Machine-learning estimates, not calculations

Compound	Functional	Work of separation per unit area [J m-2]
NdMg2(110) deposited on dihafnium sulfide (0001)	ML-r²SCAN+rVV10	2.59
Fm-3m YH2(110) on I4/mmm In(101)	ML-r²SCAN+rVV10	1.52
tin dioxide (100) deposited on beryllium silicon nitride (010)	ML-r²SCAN+rVV10	2.81
rhenium(0001) deposited on LaPd3(111)	ML-r²SCAN+rVV10	3.18